The following values are all machine-learning estimates of the named functional's results, rather than calculations or measurements. Some random noise has been added.

For the In(101)/NbB(010) (CrB structure) stack with Cl impurities at 4.4e14 cm⁻² between the layers (remark: not checked against measurements), the ML-estimated r2SCAN relaxed separation work is about 1.1 J/m2.
The table lists the ML-estimated r2SCAN relaxed work of separation for Nb(110)/LiTaO3(10-10) (lithium niobate structure) with 10.7 atoms of H per square nanometre between film and substrate (remark: not checked against measurements) as about 0.8 J/m2.
Property: work of adhesion (energy per area to part the interface into relaxed surfaces, leaving the impurity where the energy is lower); system: the interface between Cd(0001) and Al-ended 211 MAX-type Ti2AlN(0001) containing B at 0.86 monolayer coverage (remark: not checked against measurements); ML-estimated r2SCAN value: about 0.61 J/m².
Property: relaxed separation work; system: the In(101)/Mo-ended SrMoO3(001) (cubic perovskite structure) junction incorporating C at 7.6 atoms per nm² (remark: not checked against measurements); ML-estimated r2SCAN value: 0.4 J/m².
ML-estimated r2SCAN work of adhesion (energy per area to part the interface into relaxed surfaces, leaving the impurity where the energy is lower) for a layer of W(110) on a substrate of Nb2O5(110) (B-type pentoxide structure) with Cl at 0.60 monolayer coverage sandwiched between them (remark: not checked against measurements): about 0.2 J/m2.
